ML estimates for possibly hypothetical materials (not simulated directly).

| formula | theory | remark | result |
|---|---|---|---|
| amorphous Sb63Sr32Ta5 oxide | ML-r2SCAN | a learned potential made the glass | predicted band gap including tail states 2.9 eV |
| a-As0.41Te0.59 | ML-HSE06 | a learned potential made the glass | predicted E_gap (excl. tail states) 1.3 eV |
| a-Sb0.12Te0.48Se0.12S0.28 | ML-HSE06 | a learned potential made the glass | predicted E_gap (excl. tail states) 1.4 eV |
| a-SiScTiOxNy (Si:Sc:Ti = 61:33:6, O:N = 83:17) | ML-HSE06 | a learned potential made the glass | predicted band gap including tail states 4.0 eV |
| a-Ge0.29As0.25Se0.46 | ML-HSE06 | a learned potential made the glass | predicted E_gap (excl. tail states) 1.9 eV |
| a-SiYAlOxNy (Si:Y:Al = 50:45:5, O:N = 70:30) | ML-HSE06 | a learned potential made the glass | predicted band gap including tail states 4.4 eV |
| a-SiSrMgOxNy (Si:Sr:Mg = 66:23:11, O:N = 66:34) | ML-HSE06 | a learned potential made the glass | predicted band gap including tail states 4.3 eV |
| a-Al0.76Si0.17Ti0.07O1.62 | ML-r2SCAN | a learned potential made the glass | predicted band gap including tail states 3.2 eV |
| a-Ge0.03Si0.41Se0.48S0.08 | ML-HSE06 | a learned potential made the glass | predicted E_gap (excl. tail states) 2.6 eV |
| a-Al0.25Sb0.16Se0.59 | ML-r²SCAN+D3 | a learned potential made the glass | predicted E_gap (excl. tail states) 2.0 eV |
| a-Ge0.05Si0.14Te0.35Se0.46 | ML-HSE06 | a learned potential made the glass | predicted E_gap (excl. tail states) 1.9 eV |
| a-SiBiYOxNy (Si:Bi:Y = 75:16:9, O:N = 80:20) | ML-r2SCAN | a learned potential made the glass | predicted band gap including tail states 2.9 eV |
| a-Si0.35Sb0.09Te0.56 | ML-r²SCAN+D3 | a learned potential made the glass | predicted E_gap (excl. tail states) 1.3 eV |
| a-AlSiOxNy (Al:Si = 69:31, O:N = 81:19) | ML-r2SCAN | a learned potential made the glass | predicted band gap including tail states 3.5 eV |
| a-Ga0.56As0.44 | ML-HSE06 | a learned potential made the glass | predicted E_gap (excl. tail states) 1.9 eV |
| a-Ge0.38Mg0.34Al0.28O1.52 | ML-HSE06 | a learned potential made the glass | predicted band gap including tail states 4.7 eV |
| a-Ti0.59Al0.26Si0.15O1.87 | ML-r2SCAN | a learned potential made the glass | predicted band gap including tail states 2.9 eV |
| amorphous As18S8Se74 | ML-HSE06 | a learned potential made the glass | predicted E_gap (excl. tail states) 2.2 eV |
| a-Si0.45Al0.37Sr0.18O1.635 | ML-HSE06 | a learned potential made the glass | predicted band gap including tail states 5.5 eV |
| a-Ge0.1Si0.54As0.36 | ML-HSE06 | a learned potential made the glass | predicted E_gap (excl. tail states) 1.9 eV |
| a-Al0.48Sc0.3Si0.22O1.61 | ML-HSE06 | a learned potential made the glass | predicted band gap including tail states 5.5 eV |
| a-La0.77Si0.23O1.615 | ML-r2SCAN | a learned potential made the glass | predicted band gap including tail states 4.1 eV |
| a-Si0.42Y0.36Ti0.22O1.82 | ML-HSE06 | a learned potential made the glass | predicted band gap including tail states 4.6 eV |
| a-Si0.57Y0.43O1.785 | ML-r2SCAN | a learned potential made the glass | predicted band gap including tail states 4.7 eV |
| amorphous Ge31As24Te39Se6 | ML-HSE06 | a learned potential made the glass | predicted E_gap (excl. tail states) 1.4 eV |
| a-Si0.75Sc0.12Sr0.07Mg0.06O1.81 | ML-HSE06 | a learned potential made the glass | predicted band gap including tail states 5.7 eV |
| a-Si0.41Mg0.4Ta0.19O1.695 | ML-r2SCAN | a learned potential made the glass | predicted band gap including tail states 4.1 eV |
| amorphous Si41Al33Ta26 oxide | ML-HSE06 | a learned potential made the glass | predicted band gap including tail states 5.0 eV |
| a-Si0.86Mg0.14O1.86 | ML-r2SCAN | a learned potential made the glass | predicted band gap including tail states 4.7 eV |
| a-Si0.68La0.32O1.84 | ML-HSE06 | a learned potential made the glass | predicted band gap including tail states 5.8 eV |
| a-Si0.5Mg0.31Sc0.19O1.595 | ML-r2SCAN | a learned potential made the glass | predicted band gap including tail states 4.3 eV |
| a-SiAlLaOxNy (Si:Al:La = 48:45:7, O:N = 64:36) | ML-r2SCAN | a learned potential made the glass | predicted band gap including tail states 3.2 eV |